Estimates for ideal, clean interfaces

Compound & Functional & Remark & Work of separation [J/m²] \\
\hline
tetragonal Sr2TiO4 (001)/trigonal Pr2O2S (01-11) interface & ML-predicted r²SCAN+rVV10 & - & 0.99 \\
Pm-3m TbHg(110) on I-42m Cu2HgSiTe4(110) & ML-predicted r²SCAN+rVV10 & this method failed a lab check: work of separation & 1.77 \\
trigonal PtSe2 (0001)/cubic Si (111) interface & ML-predicted r²SCAN+rVV10 & this method failed a lab check: work of separation & 1.65 \\
monoclinic Pt3Si (10-1)/cubic BaMoO3 (110) interface & ML-predicted r²SCAN+rVV10 & - & 1.65 \\
P21/m TaSe3(10-1) on Fd-3m Ti2C(111) & ML-predicted r²SCAN+rVV10 & - & 2.99 \\
MAX-phase Ti2GaN (0001)/tetragonal HfH2 (112) interface & ML-predicted r²SCAN+rVV10 & - & 2.98 \\
cubic TiNiSn (110)/orthorhombic PbZrO3 (100) interface & ML-predicted r²SCAN+rVV10 & - & 1.32 \\
tetragonal Mo2B (001)/cubic ScAl3 (100) interface & ML-predicted r²SCAN+rVV10 & - & 4.65 \\
fcc Al (100)/PuBr3-type DyCl3 (010) interface & ML-predicted r²SCAN+rVV10 & this method failed a lab check: work of separation & 0.31 \\
orthorhombic AuSn4 (001)/trigonal La2O3 (0001) interface & ML-predicted r²SCAN+rVV10 & this method failed a lab check: work of separation & 0.68 \\
cubic Mo3Si (110)/hexagonal Re (0001) interface & ML-predicted r²SCAN+rVV10 & - & 5.1 \\
Im-3m Fe(111) on Fm-3m Ag(110) & ML-predicted r²SCAN+rVV10 & - & 2.47 \\
CuZn (110) coating on YB-terminated aluminium diboride-structured YB2 (11−21) & ML-predicted r²SCAN+rVV10 & this method has passed no lab check, and failed one on pairs that react & 2.63 \\
orthorhombic Fe3Al2Si4 (010)/orthorhombic Sr2Nb2O7 (010) interface & ML-predicted r²SCAN+rVV10 & this method failed a lab check: work of separation & 1.3 \\
fcc Ag (111)/cubic Ca3SnO (100) interface & ML-predicted r²SCAN+rVV10 & this method failed a lab check: work of separation & 1.01 \\
rutile RuO2 (110)/C15 YNi2 (100) interface & ML-predicted r²SCAN+rVV10 & - & 3.61 \\
orthorhombic CoGe2 (110)/hexagonal LaGa2 (10-11) interface & ML-predicted r²SCAN+rVV10 & - & 2.44 \\
α-V2C (010)/fcc Au (100) interface & ML-predicted r²SCAN+rVV10 & - & 3.17 \\
P63/mcm Y5Si3(10-10) on Fm-3m InTe(100) & ML-predicted r²SCAN+rVV10 & - & 1.87 \\
TiSi2 (021) (Cmcm)/tetragonal Y2BiO2 (101) interface & ML-predicted r²SCAN+rVV10 & - & 1.42 \\
tetragonal MoSi2 (001)/L12 NbRh3 (100) interface & ML-predicted r²SCAN+rVV10 & - & 5 \\
CrB-type TaB (010)/fcc Ni (100) interface & ML-predicted r²SCAN+rVV10 & - & 5.25 \\
rock-salt LaBi (100)/scheelite-type SrZnF4 (001) interface & ML-predicted r²SCAN+rVV10 & this method failed a lab check: work of separation & 0.86 \\
bcc Na (100)/MoSi2-type TaNi2 (112) interface & ML-predicted r²SCAN+rVV10 & - & 1.29 \\
L12 ThRh3 (110)/MAX-phase Ti2GaN (0001) interface & ML-predicted r²SCAN+rVV10 & - & 5.27 \\
tetragonal WSi2 (001)/cubic HfRu (110) interface & ML-predicted r²SCAN+rVV10 & - & 4.43 \\
P6422 TaSi2(10-10) on Fm-3m YN(100) & ML-predicted r²SCAN+rVV10 & this method failed a lab check: work of separation & 2.05 \\
cubic InP (110)/orthorhombic Na2S5 (110) interface & ML-predicted r²SCAN+rVV10 & - & 0.39 \\
C15 NdPt2 (110)/fluorite-type PtIn2 (110) interface & ML-predicted r²SCAN+rVV10 & - & 2.4 \\
Sr (111) coating on thortveitite-structured Sc2Si2O7 (110) & ML-predicted r²SCAN+rVV10 & this method failed a lab check: a work of adhesion's change between two substrates & 0.78 \\
C15 ScNi2 (110)/bcc Nb (100) interface & ML-predicted r²SCAN+rVV10 & - & 4.64 \\
orthorhombic HfSi (210)/cubic RbCl (100) interface & ML-predicted r²SCAN+rVV10 & this method failed a lab check: work of separation & 0.38 \\